Machine-learning estimates, not calculations

Formula & Method & Work per unit area to separate the interface into two free surfaces [J m-2] \\
\hline
film of ScPt3 (100) (Pm-3m) on Ir (110) (Fm-3m) & estimated r2SCAN+rVV10 & 4.7 \\
film of Sb (0001) (R-3m) on YNi2 (111) (Fd-3m) & estimated r2SCAN+rVV10 & 1.9 \\